Machine-learning estimates for possibly hypothetical materials.

With ML-r2SCAN+rVV10, we obtain for BaAgAlP2 (C2/m) a valence-band hole effective mass of 0.50 mₑ.
Calculations on Cs7Np4FeBr14Cl2F8 (P-1) with ML-r2SCAN+rVV10 yield a valence-band hole effective mass of 32.2 mₑ.
Calculations on ordered Mg0.5Cd0.25Zn0.25Se (I-42m) with ML-r2SCAN+rVV10 yield a valence-band hole effective mass of 1.00 mₑ.
With ML-r²SCAN, we obtain for Sr2LiTcS2O4 (Pc) a valence-band hole effective mass of 3.5 mₑ.
With ML-r2SCAN+U, we obtain for Cr3Cl5F (Cmmm) a valence-band hole effective mass of 7.8 mₑ.
Calculations on C14H8Br5O3PS (P-1) with ML-r2SCAN+rVV10 yield a valence-band hole effective mass of 7.4 mₑ.
Calculations on K2U3O8(IO3)4 (P-1) with ML-r²SCAN yield a valence-band hole effective mass of 11.1 mₑ.
Calculations on Sr2Ge3O8 (C2/m) with ML-r²SCAN yield a valence-band hole effective mass of 3.7 mₑ.